CoTi2O5 (C2/c) by ML-r²SCAN+U -> mh* 7.4 m₀
CaNi₄Ge₂ (calcium nickel germanide) (P4₂/mnm), (100) facet by an ML model of the study of adsorption in HSE06 (starting from r²SCAN's structures) -> energy of adsorption of CH₃ from the Heyd–Scuseria–Ernzerhof (HSE06) functional 0.31 eV
InGaAs₂ (indium gallium arsenide) (P4̄m2), arsenic self-interstitial (Asᵢ) by ML-HSE06 hybrid DFT (remark: further charges may be stable) -> (−1/0) defect level above the top of the valence band 0.81 eV
SrCu₂GeS₄ (P3₂21), hafnium dopant on a germanium site (Hf_Ge), in the growth that favours it most by ML-r²SCAN with HSE06 band edges (remark: further charges may be stable) -> ΔHf (EF = E_VBM + Eg/2) 1.11 eV